Machine-learning estimates, not calculations

Crystal; Space group; System; Functional; Result
quartz (silica); No. 154; O_Si-P_Si pair; ML-predicted HSE06; binding energy of the complex for (O_Si–P_Si)^0 from O_Si^-1 + P_Si^+1 (positive if bound) 1.83 eV
monoclinic hafnium oxide; No. 14; Be_Hf-Be_Hf pair; ML-estimated HSE06; binding energy of the complex for neutral pair from neutral constituents (positive if bound) 1.95 eV
cubic scandium oxide; -; W_Sc-V_O pair; estimated HSE06; binding energy of the complex for (W_Sc–V_O)^+5 from W_Sc^+3 + V_O^+2 (positive if bound) -1.41 eV
zincblende gallium phosphide; No. 216; Mn_Ga-W_Ga pair; estimated HSE06; binding energy of the complex for (Mn_Ga–W_Ga)^-1 from Mn_Ga^-1 + W_Ga^0 (positive if bound) 0.4 eV
beta-gallium oxide; No. 12; Hf_Ga-Se_O pair; surrogate HSE06; binding energy of the complex for (Hf_Ga–Se_O)^+5 from Hf_Ga^+1 + Se_O^+4 (positive if bound) -1.45 eV
zincblende indium phosphide; -; Se_P-Li_i pair; ML-predicted HSE06; binding energy of the complex for (Se_P–Li_i)^+2 from Se_P^+1 + Li_i^+1 (positive if bound) -0.4 eV
3C-silicon carbide; -; F_Si-Ru_Si pair; surrogate HSE06; binding energy of the complex for Fermi level at the conduction band minimum (positive if bound) 1.25 eV
hexagonal gallium nitride; -; Ag_Ga-Si_N pair; ML-predicted HSE06; binding energy of the complex for (Ag_Ga–Si_N)^+5 from Ag_Ga^+1 + Si_N^+3 + h⁺ (positive if bound) 5.33 eV
zincblende Si0.5Ge0.5; -; K_i-Na_i pair, an ordered alloy; ML-HSE06; binding energy of the complex for neutral pair from neutral constituents (positive if bound) 0.09 eV
ZB gallium arsenide; -; Fe_i-H_i pair; ML-HSE06; binding energy of the complex for (Fe_i–H_i)^0 from Fe_i^+1 + H_i^-1 (positive if bound) 1.04 eV
wurtzite AlN; P63mc; interstitial Na next to interstitial vanadium (V, which isn't a vacancy); surrogate HSE06; binding energy of the complex for Fermi level at the valence band maximum (positive if bound) -1.18 eV
alpha-alumina; No. 167; C-on-Al substitution adjacent to vanadium at an interstitial site; ML-estimated HSE06; binding energy of the complex for Fermi level in the middle of the gap (positive if bound) 2.4 eV